Estimates, from a fitted model

Columns: ML-estimated enthalpy of formation from the elements [eV/atom]; ML-estimated melting temperature [K]; ML-estimated Debye temperature [K]; ML-estimated thermal conductivity [W/mK]; ML-estimated indentation hardness [gigapascals]
Cs3O4P (Pnma), -2.45 1200 190 0.83 1.79
SrMgCl4 (No. 63), -2.54 930 248 1.28 0.76
diphosphorus trisulfide, -0.25 580 226 2.91 0.53
selenium monoxide, -0.55 500 189 3.74 1.63
Cd0.7Zn0.3Se, -0.76 1400 204 3.32 1.05
O13Ta7, -2.81 2400 481 4.06 12.8
Sr3Sn4 (No. 136), -0.63 1200 204 4.96 1.82
Nb3.98Ge0.02 (No. 223), -0.03 2600 272 35.7 1.26